formula & symmetry & case & method & tensile surface stress averaged over directions [N/m] \\
\hline
Na₈PtO₆ & R3̄ & (0001) surface & ML-r²SCAN & 1.3 \\
NiRh3Ge4 & Pm & (110) surface & ML-r²SCAN & 0.4 \\